# Neural-network predictions for known or invented materials (not calculations)

Compound, Symmetry, Case, Method, Remark, Result
Cs₂GeSe₃, C2/m, -, "ML-r²SCAN+rVV10, quasi-harmonic to first order", -, mean linear thermal expansion at 300 K by r2SCAN 28.1 10⁻⁶/K
"interface of In₀.₁₂₅Al₀.₈₇₅P with AlAs₀.₇₅P₀.₂₅, (001) orientation, at the in-plane lattice constant of GaAs", -, -, ML-HSE06+SOC, this method failed a lab check, hole barrier from the first layer into the second -0.22 eV
ScHfCAs, P6₃mc, -, ML-r²SCAN+rVV10, -, bulk modulus 150 GPa
Ru (ruthenium), P6₃/mmc, isolated Ni solute atom, ML-r²SCAN, -, heat of solution from its element 0.51 eV